Estimates, from a fitted model

# ML-estimated band gap [electron volts]; ML-estimated enthalpy of formation [eV/atom]; ML-estimated total thermal conductivity [W/(m K)]
BaS0.85Se0.15F is 2.49, -2.97, 1.25
BaInNaTe3 is 1.76, -1.13, 0.66
Cu2Zn0.47Cd0.53SnS4 is 1.39, -0.55, 2.80
HO5PTi is 3.63, -2.53, 3.47
Li2HfS3 is 2.78, -1.73, 1.85
BrSY is 3.85, -2.33, 2.85
InCuSe0.19S1.81 is 1.38, -0.60, 3.17
La4N4Se3 is 1.32, -1.70, 3.59
Cs0.75Tl0.25BiTe2 is 0.39, -0.54, 0.394
Na0.2Li0.8InI4O12 is 4.25, -0.73, 1.12
Rb3Sc1.9Tl0.1Br9 is 3.62, -2.02, 0.59
CsMg2O18Sb5W is 3.61, -1.98, 3.86
Sr3Si0.85Ge0.15O5 is 5.47, -3.26, 1.72
Cs2O16Se3W3 is 3.65, -1.76, 1.53
Cs0.8K0.2YZnSe3 [Cmcm] is 2.49, -1.63, 0.99
Co3S3.88Se0.12 is 0.47, -0.53, 6.8
Ba4La4SiTe12 is 1.35, -1.67, 0.58
Li2S4SiZn is 3.96, -1.22, 3.76
BaNaGa5O9 is 4.29, -2.38, 2.98
Te0.99Se0.01 is 0.35, -0.02, 1.73
YbMg1.9Cd0.1Bi2 is 0.24, -0.60, 2.30
N25Sr15Tl8 is 0.69, -0.41, 2.67
CdH10C4S2 [C2/c] is 3.98, -0.09, 1.72
Ca0.2Mg1.8Si is 0.77, -0.27, 3.93